Estimated by a model fitted to DFT

## 2H-tungsten disulfide, tin–nitrogen complex (Sn_{W}–N_{S})
ML-estimated HSE results
association energy (positive = bound) for neutral pair from neutral constituents: 0.13 eV

## sapphire (alumina), nickel–manganese complex (Ni_{i}–Mn_{Al})
ML-predicted HSE results
remark: shallow levels aren't counted
transition level ε(+1/+2) measured from the VBM: 2.37 eV

## zircon-type hafnium silicate, niobium–germanium complex (Nb_{Hf}–Ge_{Hf})
ML-estimated HSE results
remark: shallow levels aren't counted
transition level ε(-2/0) measured down from the CBM: 2.48 eV

## sinoite (disilicon dinitride oxide), strontium–strontium complex (Sr_{Si}–Sr_{Si})
estimated HSE results
association energy (positive = bound) for Sr_{Si}′′ + Sr_{Si}′′ -> (Sr_{Si}–Sr_{Si})′′′′: -1.37 eV

## 2H-MoS2 (P63/mmc), S on Mo's site next to Ta on Mo's site
ML-estimated HSE results
association energy (positive = bound) for S_{Mo}′ + Ta_{Mo}′ -> (S_{Mo}–Ta_{Mo})′′: -0.24 eV

## SiO2 (P3221), Br migration by the interstitial mechanism, α-quartz, charge -1
surrogate HSE results
migration barrier: 0.25 eV

## β-Ga2O3 (C2/m), S on O's site next to interstitial O
ML-estimated HSE results
remark: shallow levels aren't counted
transition level ε(+2/+4) measured down from the CBM: 2.94 eV

## AlN (aluminum nitride), manganese interstitial migration, net charge 0
surrogate r²SCAN results
migration barrier: 1.31 eV

## BN (P63/mmc), Cl migration by the vacancy mechanism, hexagonal, on N's site, paired with a vacancy of N, charge +3
estimated HSE results
migration barrier: 4.31 eV

## ZnO (zinc oxide), phosphorus–lithium complex (P_{O}–Li_{Zn})
ML-estimated HSE results
association energy (positive = bound) for EF at the VBM: 4.21 eV

## ZnSe (zinc selenide), vacancy–lutetium complex (Vac_{Se}–Lu_{Zn})
estimated HSE results
association energy (positive = bound) for EF at midgap: 0.11 eV

## HfO2 (Pca21), B on Hf's site next to interstitial Cu
surrogate HSE results
remark: shallow levels aren't counted
transition level ε(0/+1) measured down from the CBM: 3.36 eV